These calculated values have been blurred a little, so none is exact

formula	symmetry	system	method	remark	result
monoclinic ZrO2	P21/c, #14	Hf–Hf defect pair (Hf(Zr)–Hf(Zr))	approximate HSE	-	E_bind (Fermi level at the host's own trapped hole's level, positive means attraction) 0.12 eV
baddeleyite-type HfO2	-	Ba–vacancy defect pair (Ba(Hf)–V(O))	approximate HSE	-	E_bind (n-type limit, EF = Ec, positive means attraction) 0.41 eV
4H-SiC	-	P–S defect pair (P(C)–S(C))	approximate HSE	-	E_bind (P(C)⁺ + S(C)⁰ + e⁻ -> (P(C)-S(C))⁰, positive means attraction) -0.1 eV
hexagonal La2O3	P-3m1, #164	Sr–Y defect pair (Sr(La)–Y(La))	approximate HSE	-	E_bind (Sr(La)⁰ + Y(La)⁰ -> (Sr(La)-Y(La))⁰, positive means attraction) 0.22 eV
Si	-	Ge–N defect pair (Ge(Si)–N(Si))	approximate HSE	-	E_bind (neutral defects, positive means attraction) 0.13 eV
tetragonal SrTiO3	-	Mg–vacancy defect pair (Mg(Ti)–V(Sr))	approximate HSE	sensitive to the host's soft mode; the perfect host can distort, which the reference lacks; Mg_Ti–v_Sr(-4) may not be converged	E_bind (Mg(Ti)²⁻ + V(Sr)²⁻ -> (Mg(Ti)-V(Sr))⁴⁻, positive means attraction) -0.24 eV
β-Si3N4	P63/m, #176	Al–O defect pair (Al(Si)–O(N))	approximate HSE	-	E_bind (Al(Si)⁻ + O(N)⁺ -> (Al(Si)-O(N))⁰, positive means attraction) 1.37 eV
alpha-quartz SiO2	P3221	N on O's site next to N on O's site	approximate HSE	-	E_bind (N(O)⁻ + N(O)⁰ -> (N(O)-N(O))⁻, positive means attraction) 0.07 eV
HfZrO4	Pc	Ga on Hf's site next to Sc on Hf's site, an ordered alloy	approximate HSE	Ga_Hf–Sc_Hf(-4) can rearrange into a lower defect; some electrons of Ga_Hf–Sc_Hf(-4) may be the host's own; the host may rearrange around Ga_Hf–Sc_Hf(-4); some electrons of Ga_Hf(-3) may be the host's own; the host may rearrange around Ga_Hf(-3)	E_bind (Ga(Hf)³⁻ + Sc(Hf)⁻ -> (Ga(Hf)-Sc(Hf))⁴⁻, positive means attraction) -0.39 eV
GaN	-	B–Be defect pair (B(Ga)–Be(i))	approximate HSE	-	E_bind (neutral defects, positive means attraction) 1.93 eV
alpha-Al2O3	R-3c, #167	F–N defect pair (F(O)–N(O))	approximate HSE	F_O–N_O(+4) may not be converged; the host may rearrange around F_O–N_O(+4)	E_bind (F(O)⁺ + N(O)³⁺ -> (F(O)-N(O))⁴⁺, positive means attraction) -1.25 eV
rhombohedral LaAlO3	-	Ca–Hf defect pair (Ca(La)–Hf(Al))	approximate HSE	-	E_bind (Ca(La)⁻ + Hf(Al)⁺ -> (Ca(La)-Hf(Al))⁰, positive means attraction) -0.03 eV
InGaZnO4	P2/m, #10	Li–vacancy defect pair (Li(Zn)–V(In)), an ordered alloy	approximate HSE	Li_Zn–v_In(0) can rearrange into a lower defect; the host may rearrange around Li_Zn–v_In(0); Li_Zn–v_In can rearrange into a lower defect; the host may rearrange around v_In(0)	E_bind (neutral defects, positive means attraction) 0.81 eV
hafnon (HfSiO4)	-	Si–vacancy defect pair (Si(Hf)–V(Hf))	approximate HSE	Si_Hf–v_Hf(-4) may not be converged; v_Hf(-4) may not be converged	E_bind (Si(Hf)⁰ + V(Hf)⁴⁻ -> (Si(Hf)-V(Hf))⁴⁻, positive means attraction) 3.1 eV